{"compound": "FeGeO3F", "space_group": "Amm2", "method": "ML-r2SCAN+U", "electron effective mass [m₀]": 9.9}
{"compound": "NiP2O6", "space_group": "P-31m", "method": "ML-r2SCAN+U", "electron effective mass [m₀]": 13.2}
{"compound": "Fr2Sc2USe6", "space_group": "C2/m", "method": "ML-r2SCAN+rVV10", "electron effective mass [m₀]": 7.0}
{"compound": "Si2MnH7", "space_group": "Fmm2", "method": "ML-r2SCAN", "electron effective mass [m₀]": 1.12}